Properties predicted by machine learning (not first-principles results)

formula & space group & case & functional & remark & result \\
\hline
InSiS3 & C2/m & As on S's site & ML-r²SCAN+rVV10 with HSE06 band edges & further charges may be stable & transition level above valence band (+1/0) 0.7 eV \\
CsKZrSe3 & C2/c & missing K atom (v_K) & ML-hybrid DFT (HSE06) & further charges may be stable & transition level above valence band (0/-1) 0.4 eV \\
Ni2Sn & Cm & - & ML-hybrid DFT (HSE06) & - & predicted band gap 0.0 eV \\
CsSm2CuSe4 & Cmcm & T = 300 K & ML-r²SCAN+rVV10 & - & isotopically pure lattice thermal conductivity 2.1 W/(m K) \\
β-In0.25Ga1.75O3/β-Al1.25In0.5Ga0.25O3 on β-Al0.25Ga1.75O3(−201) & - & - & an ML model of a dielectric-dependent hybrid + SOC & this method failed a lab check & electron barrier from the first layer into the second 0.7 eV \\
amorphous silicon scandium titanium oxynitride (Sc/(Si+Sc+Ti) = 0.36, Ti/(Si+Sc+Ti) = 0.08, N/(N+O) = 0.14) & - & - & ML-hybrid DFT (HSE06) & a learned potential made the glass & predicted gap with tail states 4.0 eV \\
SrB2C2 & Cmce & Er substituting for Sr (Er_Sr) & ML-r²SCAN with HSE06 band edges & further charges may be stable; 4f levels left out & transition level above valence band (+1/0) 1.0 eV \\
CsNaInFeSe4 & Pm & - & ML-r²SCAN+rVV10 & - & bulk modulus 22 GPa \\
CsBePO4 & Pnma & (102) surface & ML-DFT (r2SCAN) & - & surface energy 0.5 J/m2 \\
Cd2Te2Se3S6 & Aem2 & at 300 K & ML-r²SCAN+rVV10 & - & isotopically pure lattice thermal conductivity 0.7 W/(m K) \\
CsCuTe4 & P2_12_12_1 & - & ML-r²SCAN+rVV10 & - & mean electron mass 0.6 m_e \\
NaBi2CuCl8 & P2/c & - & ML-hybrid DFT (HSE06) & - & predicted band gap 2.9 eV \\